Output of a DFT surrogate for possibly hypothetical materials (not simulated directly).

β-Al0.25Ga1.75O3/β-Al0.5In0.5GaO3 on β-Ga2O3(010) | an ML model of a dielectric-dependent hybrid with spin–orbit coupling (remark: this method failed a lab check) | hole barrier from β-Al0.25Ga1.75O3 into β-Al0.5In0.5GaO3: -0.19 eV
junction between β-Al1.5In0.5O3 and β-Al0.5Ga1.5O3, coherently strained to (001)-oriented β-Al0.5Ga1.5O3 | an ML model of a dielectric-dependent hybrid with spin–orbit coupling (remark: this method failed a lab check) | hole barrier from β-Al1.5In0.5O3 into β-Al0.5Ga1.5O3: -0.21 eV
junction between BiScO3 and SrHfO3, coherently strained to (001)-oriented SrTiO3 | an ML model of a dielectric-dependent hybrid with spin–orbit coupling (remark: this method failed a lab check) | hole barrier from BiScO3 into SrHfO3: 1.35 eV
junction between Y0.5Bi0.5GaO3 and CaTiO3, coherently strained to (001)-oriented PbTiO3 | an ML model of a dielectric-dependent hybrid with spin–orbit coupling (remark: this method failed a lab check) | hole barrier from Y0.5Bi0.5GaO3 into CaTiO3: 0.82 eV